Calculated results with some random noise added

sapphire (Al2O3), substitutional La on the Al sublattice paired with an O atom at an interstitial site by approximate HSE06 → transition level for 0/-2 relative to the VBM 4.81 eV